{"formula": "tetragonal TcNi₃", "sg": "I4/mmm, #139", "case": "(103) face", "xc": "ML-DFT (r2SCAN)", "surface energy [J/m2]": 2.61}
{"formula": "rhombohedral K₃Au₃Bi₂", "sg": "R3̄m, #166", "case": "(112̄3) face", "xc": "ML-r²SCAN+rVV10", "ionization potential [eV]": 3.25}
{"formula": "tetragonal MgCoNiGa", "sg": "P4₂/mmc, #131", "xc": "ML-DFT (r2SCAN)", "predicted band gap [eV]": 0.00}
{"formula": "Os(0001) on Y-ended YB2(11−21) (aluminium diboride structure)", "xc": "ML-r²SCAN+rVV10", "remark": "this method failed a lab check", "work of separation [J/m²]": 3.20}
{"formula": "tetragonal Al₂SnS₄", "sg": "I4, #79", "xc": "ML-DFT (r2SCAN)", "electronic permittivity": 6.23}
{"formula": "Li7TlBr8", "sg": "P4/mmm", "xc": "ML-r²SCAN+rVV10", "shear modulus [GPa]": 14.1}
{"formula": "triclinic NaVMoO₆", "sg": "P1, #1", "xc": "ML-hybrid DFT (HSE06)", "predicted band gap [eV]": 3.77}
{"formula": "monoclinic Hf₂Al₃Si₂", "sg": "C2/m, #12", "case": "(010) face", "xc": "ML-DFT (r2SCAN)", "work function [eV]": 4.25}
{"formula": "hexagonal Ba₂Rh₄Au₅", "sg": "P6₁22, #178", "xc": "ML-DFT (r2SCAN)", "bulk modulus [GPa]": 109}
{"formula": "CsSrP", "sg": "P4/nmm", "xc": "ML-r²SCAN+rVV10", "bulk modulus [GPa]": 22.0}
{"formula": "monoclinic AcSb₃S₆", "sg": "P2₁/m, #11", "case": "(001) face", "xc": "an ML model of the study of adsorption in HSE06 (starting from r²SCAN's structures)", "adsorption energy of CO by HSE06 [eV]": -0.08}
{"formula": "amorphous SiO₂–TiO₂ (64 mol% SiO₂, 36 mol% TiO₂)", "xc": "ML-r²SCAN with HSE06's shift", "remark": "a learned potential made the glass; this method failed a lab check", "predicted Tauc gap [eV]": 4.73}
{"formula": "rhombohedral Ti₂Mn₂ZnGeO₂", "sg": "R3m, #160", "xc": "ML-DFT (r2SCAN)", "shear modulus [GPa]": 54}
{"formula": "triclinic BaCr₂SnS₅", "sg": "P1̄, #2", "xc": "ML-DFT (r2SCAN)", "predicted band gap [eV]": 1.10}
{"formula": "amorphous HfO₂–GeO₂ (90 mol% HfO₂, 10 mol% GeO₂)", "xc": "ML-r²SCAN+rVV10", "remark": "a learned potential made the glass", "Young's modulus [GPa]": 143}
{"formula": "ML GaS on a 1T-TaSe₂ electrode", "xc": "ML-r²SCAN+rVV10", "unrelaxed work of separation [J/m²]": 0.26}
{"formula": "rhombohedral boron subphosphide", "sg": "R3̄m, #166", "case": "substitutional C on the P site", "xc": "ML-r²SCAN with HSE06 band edges", "remark": "further charges may be stable", "transition level above valence band (0/-1) [eV]": 0.44}
{"formula": "orthorhombic BaMgPtIn₃", "sg": "Pmma, #51", "case": "neutral Mg monovacancy, magnesium-rich environment", "xc": "ML-DFT (r2SCAN)", "formation energy [eV]": 1.43}
{"formula": "orthorhombic vanadyl phosphate", "sg": "Ama2, #40", "case": "substitutional W on the vanadium site", "xc": "ML-r²SCAN with HSE06 band edges", "remark": "further charges may be stable", "transition level above valence band (+1/0) [eV]": 2.22}
{"formula": "Cu2CdSnTe2Se2", "sg": "P1", "case": "Sn vacancy, in the growth that favours it most", "xc": "ML-r²SCAN+rVV10 with HSE06 band edges", "remark": "further charges may be stable", "formation energy with Fermi level in mid gap [eV]": 2.47}
{"formula": "Ti4InAlN2", "sg": "Pmma", "case": "(101) surface", "xc": "ML-DFT (r2SCAN)", "work function [eV]": 3.87}
{"formula": "amorphous Ga₂₄Te₃₅Se₁₉S₂₂ (at.%)", "xc": "ML-r²SCAN with HSE06's shift", "remark": "a learned potential made the glass; this method failed a lab check", "predicted Tauc gap [eV]": 0.83}
{"formula": "NiTiO₃(0001) [R3̄]/KErTe₂(0001) [R3̄m]", "xc": "ML-r²SCAN+rVV10 with HSE06 band edges", "remark": "4f levels left out", "valence offset (film less substrate) [eV]": -2.67}
{"formula": "amorphous SiO₂/HfO₂ stack with an oxide layer whose cations are 50% cerium and 50% gallium", "xc": "ML-DFT (r2SCAN)", "remark": "a learned potential made the glass; this method failed a lab check; the HfO2 is largely crystalline", "threshold shift [V]": -0.279}